# Properties predicted by machine learning for possibly hypothetical materials (not simulated directly)

MgSrNF (R3m) by ML-r2SCAN shifted to the HSE06 gap -> RI at 589 nm (along c) 2.0
AlTa2Ac3K2O12 (P-1) by ML-r2SCAN shifted to the HSE06 gap -> long-wavelength birefringence 0.03
Sr6Pt2Zn (Fmmm) by ML-r²SCAN -> ⟨ε2^inter⟩ (800–2500 nm) 24
RhAsSe (P213) by ML-rev-vdW-DF2 -> atomic volume 17 Å3/atom
Cu2Mn4TiRb4Se11 (Fddd) by ML-r2SCAN+rVV10 -> current spin polarization 100 %
TiAlCa2Se5 (Cmc2_1) by ML-r2SCAN+rVV10 shifted to the HSE06 gap -> direct absorption onset at α = 10 μm⁻¹ 3.2 eV
CrYCu2O4 (P-3m1) by ML-r2SCAN+U -> saturation magnetic polarisation Js 0.00 T
Hf4Ta15GeN12 (P-6m2) by ML-r²SCAN -> imaginary part of the interband dielectric function at 1.5 eV 29
SrCuSn (P-6m2) by ML-r²SCAN -> E_form (SOC) -0.4 eV/atom
CrSc3Mg2S8 (R-3m) by ML-r²SCAN -> estimated volume deformation potential of the minimum direct band gap 0.1 eV
CrNiKF6 (P-31c) by ML-r2SCAN+U shifted to the HSE06 gap -> direct absorption onset at α = 10 μm⁻¹ 7.5 eV
W2Cu7Ga2SrO16 (P1) by ML-r2SCAN+U -> max. atomic moment 0.6 Bohr magnetons
La2Nb3Ag2As3S7 (P21/m) by ML-r²SCAN -> stiffness matrix element C66 36 GPa
Pt2Ni2Co3 (C2/m) by ML-r²SCAN -> current spin polarization 56 %
Be4S3Se (P-4m2), at 300 K by ML-r²SCAN -> lattice thermal conductivity (kL) 69 W m-1 K-1
Zr2AsPS2 (Imm2) by ML-r²SCAN -> imaginary part of the interband dielectric function at 1 eV 8